Estimated by a model fitted to DFT

| Crystal | Theory | Remark | Result |
|---|---|---|---|
| Pm-3m PrHg(110) on P-3m1 Ta2C(0001) | ML-r²SCAN+rVV10 | - | separation work 2.84 J m⁻² |
| R-3m RbTmO2(10-14) on P21/c BaO2H2(001) | ML-r²SCAN+rVV10 | - | separation work 0.97 J m⁻² |
| cubic SrS(100) covered by trirutile ZnSb2O6(100) | ML-r²SCAN+rVV10 | - | separation work 0.77 J m⁻² |
| hexagonal LaCu2(10-11) covered by NaCl-type HoAs(100) | ML-r²SCAN+rVV10 | - | separation work 1.62 J m⁻² |
| fluorite-type PrH2(111) covered by cubic Mo3Ga(111) | ML-r²SCAN+rVV10 | - | separation work 2.93 J m⁻² |
| Fm-3m TiN(100) on Fm-3m GdSb(100) | ML-r²SCAN+rVV10 | - | separation work 1.61 J m⁻² |
| cubic Si(100) covered by tetragonal ZnGeAs2(110) | ML-r²SCAN+rVV10 | - | separation work 1.78 J m⁻² |
| Bi(0001) in contact with CaWO4(001) | ML-r²SCAN+rVV10 | this method failed a lab check: a work of adhesion's change between two substrates | ideal work of separation (W_sep) 0.27 J m⁻² |
| P63/mmc Pt2B(0001) on Pnma Cd2GeAs4(100) | ML-r²SCAN+rVV10 | this method failed a lab check: work of separation | separation work 1.73 J m⁻² |
| Li(110) in contact with NiSi(210) | ML-r²SCAN+rVV10 | this method has passed no lab check, and failed one on pairs that react | ideal work of separation (W_sep) 2.4 J m⁻² |
| P21/m TiS3(001) on I4/mmm Bi2O2Se(103) | ML-r²SCAN+rVV10 | - | separation work 0.35 J m⁻² |
| R-3m PtCoO2(0001) on Fm-3m HoAs(100) | ML-r²SCAN+rVV10 | - | separation work 3.81 J m⁻² |